Estimates for ideal, clean interfaces

## Bi$_{4}$Se$_{3}$(0001) [R-3m]/SrPd$_{2}$(111) [Fd-3m]
ML-estimated r2SCAN+rVV10 results
work of separation: 1.26 J/m²

## ZrB$_{12}$(110) [Fm-3m]/Cu(100) [Fm-3m]
ML-estimated r2SCAN+rVV10 results
work of separation: 3.7 J/m²

## Ru(0001) [P6$_{3}$/mmc]/CoSi$_{2}$(111) [Fm-3m]
ML-estimated r2SCAN+rVV10 results
work of separation: 4.48 J/m²

## CoPt(100) [P4/mmm]/CdBr$_{2}$(0001) [P6$_{3}$mc]
ML-estimated r2SCAN+rVV10 results
remark: this method failed a lab check: work of separation
work of separation: 0.56 J/m²

## Nb$_{4}$O$_{5}$(201) [P4$_{2}$/nmc]/CaI$_{2}$(0001) [P-3m1]
ML-estimated r2SCAN+rVV10 results
remark: this method failed a lab check: work of separation
work of separation: 0.3 J/m²

## InTe(100) [Fm-3m]/Cu$_{2}$HgSiTe$_{4}$(110) [I-42m]
ML-estimated r2SCAN+rVV10 results
remark: this method failed a lab check: work of separation
work of separation: 0.45 J/m²

## SrPd$_{2}$(110) [Fd-3m]/TaN(100) [Fm-3m]
ML-estimated r2SCAN+rVV10 results
work of separation: 1.91 J/m²

## NiB(010) [Cmcm]/PbS(100) [Fm-3m]
ML-estimated r2SCAN+rVV10 results
remark: this method failed a lab check: work of separation
work of separation: 1.21 J/m²

## NiAs(10-10) [P6$_{3}$/mmc]/YRh$_{2}$(110) [Fd-3m]
ML-estimated r2SCAN+rVV10 results
work of separation: 2.88 J/m²

## KSmS$_{2}$(0001) [R-3m]/CdS(0001)A [P6$_{3}$mc]
ML-estimated r2SCAN+rVV10 results
work of separation: 0.39 J/m²

## ScRh$_{3}$(111) [Pm-3m]/YB$_{2}$(10-11) [P6/mmm]
ML-estimated r2SCAN+rVV10 results
work of separation: 3.63 J/m²

## YSi(010) [Cmcm]/FeGa$_{3}$(111) [P4$_{2}$/mnm]
ML-estimated r2SCAN+rVV10 results
remark: this method failed a lab check: work of separation
work of separation: 2.15 J/m²

## MoSi$_{2}$(001) [I4/mmm]/Bi$_{2}$Ir$_{2}$O$_{7}$(100) [Fd-3m]
ML-estimated r2SCAN+rVV10 results
work of separation: 2.29 J/m²

## GaAs(111)B [F-43m]/ZnSe(111)B [F-43m]
ML-estimated r2SCAN+rVV10 results
work of separation: 1.05 J/m²

## LaRu$_{2}$(110) [Fd-3m]/GeSe(001) [Pnma]
ML-estimated r2SCAN+rVV10 results
remark: this method failed a lab check: work of separation
work of separation: 2.04 J/m²

## I4/m Nb5Se4(100) on Pm-3m TbZn(110)
ML-estimated r2SCAN+rVV10 results
work of separation: 1.55 J/m²

## Ta$_{2}$AlC(0001) [P6$_{3}$/mmc]/RuAs$_{2}$(010) [Pnnm]
ML-estimated r2SCAN+rVV10 results
remark: this method failed a lab check: work of separation
work of separation: 4.37 J/m²

## YAg(111) [Pm-3m]/Ta$_{2}$AlC(0001) [P6$_{3}$/mmc]
ML-estimated r2SCAN+rVV10 results
work of separation: 3.23 J/m²

## Fm-3m ThN(100) on P63/mmc Lu(0001)
ML-estimated r2SCAN+rVV10 results
work of separation: 2.19 J/m²

## Tl(0001)–ZrN(001) interface
ML-estimated r2SCAN+rVV10 results
remark: this method has passed no lab check, and failed one on pairs that react
work of separation: 1.17 J/m²

## Pd(100) [Fm-3m]/Cu$_{2}$ZnGeSe$_{4}$(101) [I-42m]
ML-estimated r2SCAN+rVV10 results
remark: this method failed a lab check: work of separation
work of separation: 2.46 J/m²

## Ni$_{3}$Sn$_{4}$(20-1) [C2/m]/MgTe$_{2}$(110) [Pa-3]
ML-estimated r2SCAN+rVV10 results
remark: this method failed a lab check: work of separation
work of separation: 1.41 J/m²

## SrZnF$_{4}$(112) [I4$_{1}$/a]/Ag$_{2}$BaGeS$_{4}$(100) [I-42m]
ML-estimated r2SCAN+rVV10 results
work of separation: 0.75 J/m²

## Hf$_{3}$AlN(010) [Cmcm]/Ti$_{2}$GaN(0001) [P6$_{3}$/mmc]
ML-estimated r2SCAN+rVV10 results
work of separation: 3.96 J/m²

## I41/amd Sn(110) on I4/mmm ZrH2(101)
ML-estimated r2SCAN+rVV10 results
work of separation: 1.54 J/m²

## Zr$_{3}$AlN(001) [Cmcm]/NaTlO$_{2}$(10-14) [R-3m]
ML-estimated r2SCAN+rVV10 results
remark: this method failed a lab check: work of separation
work of separation: 4.13 J/m²

## F-43m GaSb(110) on Pnnm OsSb2(010)
ML-estimated r2SCAN+rVV10 results
work of separation: 1.38 J/m²

## TiSi(001) [Pnma]/BeSe(111)A [F-43m]
ML-estimated r2SCAN+rVV10 results
remark: this method failed a lab check: work of separation
work of separation: 1.21 J/m²

## TbTe(100) [Fm-3m]/YSi(001) [Cmcm]
ML-estimated r2SCAN+rVV10 results
work of separation: 1 J/m²

## Mo(111) [Im-3m]/CaMg$_{2}$As$_{2}$(10-11) [P-3m1]
ML-estimated r2SCAN+rVV10 results
remark: this method failed a lab check: work of separation
work of separation: 1.95 J/m²

## PrMg(100) [Pm-3m]/Co$_{2}$MnSi(110) [Fm-3m]
ML-estimated r2SCAN+rVV10 results
work of separation: 3.11 J/m²

## WSi$_{2}$(101) [I4/mmm]/BaS$_{3}$(100) [P-42$_{1}$m]
ML-estimated r2SCAN+rVV10 results
remark: this method failed a lab check: work of separation
work of separation: 1.51 J/m²